A fitted model's guesses for real and hypothetical materials (not calculations):

Task: estimate the ML-r2SCAN+rVV10 result for Pnnm FeSe2(010) on Fd-3m Si(100) (remark: this method failed a lab check).
Answer: work of interfacial separation 1.7 J m⁻²

Task: estimate the ML-r2SCAN+rVV10 result for RbHoO2(10-14) (R-3m) with a Bi2Se3(0001) (R-3m) overlayer, fit 3 (remark: this method failed a lab check).
Answer: work of interfacial separation 0.3 J m⁻²

Task: estimate the ML-r2SCAN+rVV10 result for P4/nmm LaOF(101) on R-3m GaGeTe(0001) (remark: this method failed a lab check).
Answer: work of interfacial separation 0.3 J m⁻²

Task: estimate the ML-r2SCAN+rVV10 result for K2HgO2(001) (I4/mmm) with a Co2B(101) (I4/mcm) overlayer (remark: this method failed a lab check).
Answer: work of interfacial separation 1.1 J m⁻²

Task: estimate the ML-r2SCAN+rVV10 result for P-4m2 AlGaAs2(100) [zincblende (110)] on I-43d Bi4Si3O12(110) (remark: this method failed a lab check).
Answer: work of interfacial separation 1.0 J m⁻²

Task: estimate the ML-r2SCAN+rVV10 result for P-421m BaTe3(100) on P3121 Te(10-10) (remark: this method failed a lab check).
Answer: work of interfacial separation 0.3 J m⁻²

Q: What does ML-r2SCAN+rVV10 give for InGaAs2(100) (P-4m2) [zincblende (110)] with a Pt3Te4(0001) (R-3m) overlayer (remark: this method failed a lab check)?
A: The work of interfacial separation is 0.4 J m⁻².

Task: estimate the ML-r2SCAN+rVV10 result for P212121 BaSiO3(001) on P63mc ZnO(0001)A (remark: this method failed a lab check).
Answer: work of interfacial separation 1.4 J m⁻²